Predictions of a model fitted to DFT

tetragonal Pt$_2$Fe$_2$Tm (I4/mmm, no. 139) by ML-r²SCAN (remark: 4f moments left out) => current spin polarization 39 %
triclinic VNb$_4$TaSe$_4$N$_8$ (P1, no. 1) by ML-r²SCAN+rVV10 => current spin polarization -1 %
cubic Cu$_3$Zn$_3$Mg$_4$ (I$\bar{4}$3m, no. 217) by ML-r²SCAN => current spin polarization 28 %
SrYIrO6 (P-31c) by ML-r²SCAN => current spin polarization 100 %
tetragonal La$_2$NiMnZr$_2$Si$_2$ (P$\bar{4}$m2, no. 115) by ML-r²SCAN => current spin polarization 6 %
Sr2MnOsO6 (I4/m) by ML-r²SCAN+U => current spin polarization 89 %
tetragonal CuFe$_{10}$Hf$_4$Si$_4$P$_3$ (I4/mcm, no. 140) by ML-r²SCAN => current spin polarization 11 %
RaLaFe2O6 (R32) by ML-r²SCAN+U => current spin polarization 100 %
tetragonal Rh$_5$Fe$_4$Sr (P4/mmm, no. 123) by ML-r²SCAN => current spin polarization 60 %
YCuSbTe3 (I-42d) by ML-r²SCAN => current spin polarization -2 %
triclinic WNb$_{13}$MnSrO$_{17}$ (P$\bar{1}$, no. 2) by ML-r²SCAN => current spin polarization -21 %
tetragonal In$_2$Ni$_9$Nb (P4/mmm, no. 123) by ML-r²SCAN => current spin polarization 7 %
cubic Pd$_4$VZr (F$\bar{4}$3m, no. 216) by ML-r²SCAN => current spin polarization -15 %
cubic MnV$_{16}$SbRu$_3$ (F$\bar{4}$3m, no. 216) by ML-r²SCAN => current spin polarization -14 %
monoclinic HfPu$_2$Cu$_3$Se$_6$ (C2/m, no. 12) by ML-r²SCAN+rVV10 => current spin polarization 96 %
orthorhombic Fe$_6$Be$_2$Mn$_3$Li$_{17}$Si$_{16}$ (Amm2, no. 38) by ML-r²SCAN => current spin polarization 17 %
tetragonal Ru$_3$Mo$_4$Fe$_3$Y$_2$ (P4/mmm, no. 123) by ML-r²SCAN => current spin polarization -4 %
cubic FeYb (Pm$\bar{3}$m, no. 221) by ML-r²SCAN => current spin polarization 38 %
trigonal Mn$_2$LaCaO$_6$ (P$\bar{3}$m1, no. 164) by ML-r²SCAN+U => current spin polarization 100 %
hexagonal Rh$_2$Sn$_8$Fe$_6$MgY$_3$ (P6/mmm, no. 191) by ML-r²SCAN => current spin polarization 35 %
monoclinic Ir$_3$V$_5$Ta$_5$Sm$_3$ (Pm, no. 6) by ML-r²SCAN (remark: 4f moments left out) => current spin polarization -1 %
trigonal Cr$_4$FeSe$_8$ (P$\bar{3}$m1, no. 164) by ML-r²SCAN => current spin polarization 69 %
La2AlRu (Amm2) by ML-r²SCAN => current spin polarization -1 %
tetragonal Ga$_2$RuCoY (I$\bar{4}$m2, no. 119) by ML-r²SCAN => current spin polarization 14 %
tetragonal V$_2$Ba$_3$O$_7$ (I4/mmm, no. 139) by ML-r²SCAN => current spin polarization 97 %
Mn3Pd2Zn (C2/m) by ML-r²SCAN => current spin polarization 25 %
rhombohedral Cr$_4$Ge$_3$Pd$_{56}$Au (R$\bar{3}$m, no. 166) by ML-r²SCAN => current spin polarization 1 %
monoclinic P$_2$Co$_5$Pt$_5$ (C2/m, no. 12) by ML-r²SCAN => current spin polarization 44 %
Hf2CrSi2 (P4/mbm) by ML-r²SCAN => current spin polarization 0 %
U6MgTe2 (P-62m) by ML-r²SCAN => current spin polarization -22 %
tetragonal AlZnMnAu (I4$_1$/acd, no. 142) by ML-r²SCAN => current spin polarization 42 %
Ni2TaSi (P4/mmm) by ML-r²SCAN => current spin polarization 9 %